TeSnO3 [R-3], at 300 K by ML-r2SCAN+rVV10 -> percentage share of four-phonon interactions in the scattering of heat-conducting phonons 7.2
BaNb₇O₉ (001) deposited on YSb (100) by ML-r2SCAN+rVV10 -> work function difference (BaNb₇O₉ minus YSb) -1.08 eV
Mg₅Be₆C₂O₁₅ [Pmn2₁] by ML-r2SCAN + SOC -> valence-band spin-splitting coefficient α 0.0129 eV Å
Na₂C₂O₅ [P1] by ML-r2SCAN shifted to the HSE06 gap -> limiting efficiency of a 0.5-micrometre-thick solar cell based on the direct absorption spectrum 0.0 %